Surrogate-model predictions

ML-estimated HSE06 predicts that Be in an interstitial position adjacent to F in an interstitial position in zinc-blende Si0.5Ge0.5 (alloy in an ordered configuration) (remark: shallow levels aren't counted) has a (-/+) CTL above the VBM of 0.78 eV.
ML-predicted HSE06 predicts that In replacing Ga adjacent to a vacant N site in gallium nitride (GaN) has a binding energy E_b for neutral defects (positive if bound) of 0.75 eV.
estimated HSE06 predicts that Al replacing In adjacent to Sr replacing In in indium phosphide (InP) has a binding energy E_b for neutral defects (positive if bound) of 0.1 eV.
ML-HSE06 gives Zn replacing In adjacent to a vacant In site in bixbyite indium(III) oxide (space group Ia-3) (remark: shallow levels aren't counted) an acceptor ionization energy (-/0) of 1.6 eV.
ML-predicted r2SCAN gives Ba migration by the vacancy mechanism in BAs (space group F-43m) (zinc-blende, on B's site, paired with a vacancy of B, charge -4) a migration barrier of 3.87 eV.
ML-estimated HSE06 gives Ag replacing Mg adjacent to Hf replacing Mg in magnesium oxide (MgO) a binding energy E_b for Ag(Mg)[-] + Hf(Mg)[2+] → (Ag(Mg)-Hf(Mg))[+] (positive if bound) of 1.01 eV.
surrogate HSE06 gives Br on O's site next to Sb on Ge's site in rutile GeO2 (space group P42/mnm) a binding energy E_b for Fermi energy at the conduction band edge (positive if bound) of -0.62 eV.
ML-HSE06 gives B replacing Ga adjacent to Ba replacing Ga in gallium arsenide (GaAs) a binding energy E_b for B(Ga)[0] + Ba(Ga)[+] → (B(Ga)-Ba(Ga))[+] (positive if bound) of 0.54 eV.
ML-predicted HSE06 predicts that a vacant O site adjacent to Li in an interstitial position in monoclinic hafnia has a binding energy E_b for Va(O)[-] + Li(i)[0] → (Va(O)-Li(i))[-] (positive if bound) of 1.51 eV.
estimated HSE06 predicts that Mo replacing Zn adjacent to Na replacing Zn in zinc oxide (ZnO) has a binding energy E_b for Fermi energy at the conduction band edge (positive if bound) of 0.55 eV.
ML-HSE06 gives W migration by the vacancy mechanism in ZnS (space group F-43m) (zinc-blende, on Zn's site, paired with a vacancy of Zn, charge -2) a migration barrier of 1.75 eV.
ML-r2SCAN predicts that Fe(i) migration in monoclinic zirconium dioxide (space group P2_1/c) (q = +2) has a migration barrier of 3.1 eV.
ML-estimated HSE06 predicts that In(i) migration in rhombohedral lithium tantalate (space group R3c) (q = +3) has a migration barrier of 2.35 eV.
ML-estimated HSE06 predicts that interstitial Co next to interstitial Na in diamond cubic Si (space group Fd-3m) (remark: shallow levels aren't counted) has a (0/+) CTL above the VBM of 1.02 eV.
ML-estimated HSE06 predicts that Li replacing Ga adjacent to the Ga self-interstitial in beta-gallium(III) oxide (space group C2/m) has a binding energy E_b for Li(Ga)[2-] + Ga(i)[3+] → (Li(Ga)-Ga(i))[+] (positive if bound) of 4.16 eV.
ML-HSE06 gives Li replacing Al adjacent to Cr in an interstitial position in theta-aluminum oxide a binding energy E_b for Li(Al)[-] + Cr(i)[2+] → (Li(Al)-Cr(i))[+] (positive if bound) of 3.22 eV.